# Estimates from a network trained on simulations

When the neutral v_Ru defect in orthorhombic YMg3Al6As2Ru2 (Cmmm, no. 65) (ruthenium chemical potential at its upper limit) is calculated with ML-r2SCAN, the formation energy E_f is 3.20 eV.